Properties predicted by machine learning.

ML-DFT (r2SCAN) run on antiperovskite Sm₃AlC finished: orientation-averaged linear expansion coefficient α(300 K) = 8 ppm/K
ML-r2SCAN, quasi-harmonic to first order run on Ba₄Dy₂NiAl₂O₁₁ (C2/m, monoclinic) finished: direction-averaged linear expansion coefficient αL(300 K) computed with the r2SCAN functional = 11 ppm/K
ML-r2SCAN, quasi-harmonic to first order run on La2Cu2Ni (C2/c) finished: direction-averaged linear expansion coefficient αL(300 K) computed with the r2SCAN functional = 13 ppm/K
ML-r2SCAN, quasi-harmonic to first order run on Hf₂TaGe₆ (C222, orthorhombic) finished: direction-averaged linear expansion coefficient αL(300 K) computed with the r2SCAN functional = 10 ppm/K
ML-r2SCAN+rVV10 run on BaAc₄P₄S (I4/m, tetragonal) finished: orientation-averaged linear expansion coefficient α(300 K) = 10 ppm/K
ML-r2SCAN, quasi-harmonic to first order run on L21 Ir₂MnGa finished: direction-averaged linear expansion coefficient αL(300 K) computed with the r2SCAN functional = 9 ppm/K
ML-r2SCAN, quasi-harmonic to first order run on Y₃Ti₂MnGa₄Co₄ (P1, triclinic) finished: direction-averaged linear expansion coefficient αL(300 K) computed with the r2SCAN functional = 11 ppm/K
ML-r2SCAN+rVV10, quasi-harmonic to first order run on Li₂BeMo₂Si₃N₈ (P6₃/mmc, hexagonal) finished: direction-averaged linear expansion coefficient αL(300 K) computed with the r2SCAN functional = 6 ppm/K
ML-DFT (r2SCAN) run on Na₄Be₆Si₃₅C₁₅ (C2, monoclinic) finished: orientation-averaged linear expansion coefficient α(300 K) = 5 ppm/K
ML-DFT (r2SCAN) run on NaZn₄As₃ (R-3m, rhombohedral) finished: orientation-averaged linear expansion coefficient α(300 K) = 20 ppm/K
ML-r2SCAN, quasi-harmonic to first order run on BaGeBr₄ (P2₁/m, monoclinic) finished: direction-averaged linear expansion coefficient αL(300 K) computed with the r2SCAN functional = 28 ppm/K
ML-r2SCAN, quasi-harmonic to first order run on Mo6PdNi (Pm-3) finished: direction-averaged linear expansion coefficient αL(300 K) computed with the r2SCAN functional = 7 ppm/K
ML-r2SCAN, quasi-harmonic to first order run on Y₂CrO₆ (P2₁2₁2₁, orthorhombic) finished: direction-averaged linear expansion coefficient αL(300 K) computed with the r2SCAN functional = 9 ppm/K
ML-r2SCAN, quasi-harmonic to first order run on CaGa₂Si₆S₁₆ (P1, triclinic) finished: direction-averaged linear expansion coefficient αL(300 K) computed with the r2SCAN functional = 12 ppm/K
ML-DFT (r2SCAN) run on D03 Fe₃Ge finished: orientation-averaged linear expansion coefficient α(300 K) = 17 ppm/K
ML-r2SCAN, quasi-harmonic to first order run on Nd4NiTe4Ir3 (P4/nmm) finished: direction-averaged linear expansion coefficient αL(300 K) computed with the r2SCAN functional = 12 ppm/K